These calculated values have been blurred a little, so none is exact.

The electron barrier obtained with approximate r2SCAN+rVV10 with HSE06 band edges for cubic LaRu2(100) deposited on trigonal Sm2O2S(01-11) (remark: this method failed a lab check: a barrier's change between two metals on one substrate; 4f levels left out) is about 1.4 eV.
Modelling cubic TaN(100) deposited on hexagonal Zr2N2S(0001) (remark: this method failed a lab check: a barrier's change between two metals on one substrate) with approximate r2SCAN+rVV10 with HSE06 band edges, one finds that the electron barrier is about 0.8 eV.
When the AlGaN2(0001)/Ca interface (remark: this method failed its lab check) is treated with approximate r2SCAN with HSE06 band edges, the electron barrier is about -0.16 eV.
Here the electron barrier for Bi2Te3 monolayer in contact with NiSi2(111) (remark: this method failed a lab check: a barrier's change between two contacts, against spectra) is given by approximate r2SCAN+rVV10 with HSE06 band edges as about -0.6 eV.
With exchange and correlation described by approximate r2SCAN+rVV10 with HSE06 band edges, the electron barrier for Ag(001) on Si3N4(0001) (α-silicon nitride structure) is 3.89 eV.
According to approximate r2SCAN+rVV10 with HSE06 band edges, the electron barrier for cubic Co2FeAl(111) deposited on trigonal ZrSe2(0001) (remark: this method failed a lab check: a barrier's change between two metals on one substrate) equals 0.63 eV.
We consider the ZnO(0001)/Ta2AlC interface (remark: this method failed its lab check), for which the approximate r2SCAN with HSE06 band edges electron barrier is -0.86 eV.
In the case of W(110) on HfSiO4(100), the electron barrier from approximate r2SCAN+rVV10 with HSE06 band edges is about 2.72 eV.
Applied to the AlN(10-10)/Ir interface (remark: this method failed its lab check), approximate r2SCAN with HSE06 band edges gives the electron barrier as 2.9 eV.
With exchange and correlation described by approximate r2SCAN with HSE06 band edges, the electron barrier for the Si(111)/LaPt5 interface (remark: this method failed its lab check) is about 0.65 eV.
For a system consisting of cubic Cu3Au(100) deposited on cubic Si(100) (remark: this method failed a lab check: a barrier's change between two metals on one substrate), the approximate r2SCAN+rVV10 with HSE06 band edges electron barrier is 0.7 eV.
Note that the approximate r2SCAN+rVV10 with HSE06 band edges electron barrier for Pm-3m RuAl(111) on P63mc ZnS(0001)A [4H polytype] (remark: this method failed a lab check: a barrier's change between two metals on one substrate) is about 1.4 eV.
